Machine-learning estimates, not calculations

Calculations on Pa-3 ZnSe2(110) on Fm-3m LiI(100) with ML-estimated r²SCAN+rVV10 yield a work of separation of 0.3 J/m². With ML-estimated r²SCAN+rVV10, we obtain for the niobium diantimonide (001)/barium molybdate (101) interface (remark: this method failed a lab check: work of separation) a work of separation of 1.2 J/m². Calculations on the copper(111)/zinc pyrovanadate (111) interface with ML-estimated r²SCAN+rVV10 (remark: this method failed a lab check: work of separation) yield a work of separation of 1.1 J/m². Calculations on the niobium(110)/silver gallium selenide (101) interface with ML-estimated r²SCAN+rVV10 (remark: this method failed a lab check: work of separation) yield a work of separation of 2.5 J/m².